crystal; space group; case; functional; remark; result
monolayer h-BN/Nb₂CS₂; -; -; ML-r2SCAN+rVV10; -; unrelaxed work of adhesion 0.30 J/m2
Hg4ZnTe5; I-4m2; -; ML-r2SCAN+rVV10; -; shear modulus G 14.6 GPa
Rh(001) on V-ended V3Si(111) (A15 structure); -; -; ML-r2SCAN+rVV10; this method failed a lab check; interfacial work of separation 5.57 J/m2
Zr₃NiRh₂; No. 65; -; ML-r2SCAN; -; free-carrier plasma frequency 4.93 eV
Cu₂(SO₃)₂(SO₄); No. 36; (1 0 0) surface plane; ML-r2SCAN+rVV10; -; valence band maximum below the vacuum level 7.39 eV
non-crystalline Ga₃₆Te₄₂S₂₂; -; -; ML-r2SCAN+rVV10; a learned potential made the glass; E 30.4 GPa
PbLu2Se4; Pnma; -; ML-r2SCAN; -; hole mass 0.97 mₑ
Ti₁₂AlSN₇; No. 66; -; ML-r2SCAN; -; E_f -1.55 eV per atom
non-crystalline 27.1P₂O₅·49.6SiO₂·23.3Li₂O; -; -; ML-r2SCAN+rVV10; a learned potential made the glass; ρ 2.40 g/cm³
LuTi₂Ni₂; No. 71; -; ML-r2SCAN; -; E_f -0.30 eV per atom
Tl₂SiF₆; No. 166; (011̄2) surface plane, from the bulk band edges; ML-HSE06; -; valence band maximum below the vacuum level 8.08 eV
MnTeS; No. 160; -; ML-HSE06; -; estimated E_gap 0.00 eV
amorphous Y66Na31Sr3 oxide; -; -; ML-r2SCAN with HSE06's shift; "a learned potential made the glass; this method failed a lab check"; estimated optical band gap (Tauc) 4.67 eV
rhombohedral B₁₃C₂ (011̄5) on top of tetragonal Mg₂NF (001); -; -; ML-r2SCAN+rVV10 with HSE06 band edges; this method failed a lab check; electron barrier height 1.22 eV
γ-Sb₂O₃; -; at 300 K; ML-r2SCAN; -; phonon thermal conductivity of the isotopically pure crystal 1.31 W/(m K)
NiP deposited on Si (001); -; -; ML-r2SCAN; -; interface energy E_int 1.04 J/m2
Nb₃SI₃F₄; No. 156; -; ML-r2SCAN+rVV10; -; CBM effective mass 3.8 mₑ
Ba₂CaO₃; No. 71; -; ML-HSE06; -; optical permittivity ε_opt 3.65
CdAl₄As₄S; No. 8; temperature: 300; ML-r2SCAN; -; average lattice thermal conductivity κL at 300 K without isotope scattering (Boltzmann transport equation, r2SCAN) 14.3 W/(m K)
AgPN₂; No. 122; -; ML-HSE06; -; estimated E_gap 3.39 eV
Ir (111)/TaB (101) (CrB type) interface; -; -; ML-r2SCAN+rVV10; this method failed a lab check; interfacial work of separation 5.01 J/m2
PuTiMnCrNi5; P4/nmm; -; ML-r2SCAN; -; free-carrier plasma frequency 2.39 eV
SrY₂Si₃O₁₀; No. 2; yttrium-site zirconium; ML-r2SCAN with HSE06 band edges; further charges may be stable; E(0/-) - E_VBM 6.39 eV
Sr₄Zr₃GeO₁₂; No. 123; -; ML-G0W0 with spin-orbit coupling; -; estimated E_gap 5.38 eV
BaSn₀.₅Ti₀.₅O₃/LaGaO₃ interface on KTaO₃(001); -; -; an ML model of a dielectric-dependent hybrid + spin-orbit coupling; this method failed a lab check; Ev(first layer) - Ev(second layer) -0.19 eV
Sc₁₀AsP₇Se₂; No. 139; (1 0 5) surface plane; ML-RPBE; -; RPBE-calculated hydrogen adsorption energy ΔE_H* 0.54 eV
rhombohedral Bi₃Se₄ (0001) on top of monoclinic HfZrO₄ (102) [ferroelectric hafnia (210)]; -; -; ML-r2SCAN+rVV10 with HSE06 band edges; this method failed a lab check; electron barrier height 2.96 eV
InGaAs (In content 50%)/In₀.₅Al₀.₃₁₂₅Ga₀.₁₈₇₅As interface on ZnSe(001); -; -; ML-HSE06 + spin-orbit coupling; this method failed a lab check; Ec(second layer) - Ec(first layer) 0.28 eV
cubic LuIr₂ (110) grown on cubic Cs₂TeBr₆ (111); -; -; ML-r2SCAN+rVV10; this method failed a lab check; interfacial work of separation 1.20 J/m2
ZnO₀.₇₃N₀.₁₈ on a 4H-SiC substrate; -; -; ML-r2SCAN with hybrid band edges; "a learned potential made the glass; this method failed a lab check"; conduction band discontinuity (insulator minus the semiconductor) -1.85 eV
Zr₃CoZn; No. 107; -; ML-r2SCAN; -; free-carrier plasma frequency 2.93 eV
Mg2AlSbN4; I-4; -; ML-r2SCAN; without LO-TO splitting; highest Γ-point phonon frequency 724 1/cm